Surrogate-model predictions.

According to ML-DFT-r2SCAN, Mn2Pd2Cu (C2/m) has a ħω_p of 3.72 eV.
According to ML-DFT-r2SCAN, monoclinic Ni$_2$PdGe$_2$ (Pm) has a ħω_p of 4.47 eV.
At the ML-DFT-r2SCAN level, orthorhombic TiCoNiCu (Pmmm) shows a ħω_p of 2.70 eV.
According to ML-DFT-r2SCAN, trigonal Pt$_3$CuAg$_2$ (P$\bar{3}$1m) has a ħω_p of 6.82 eV.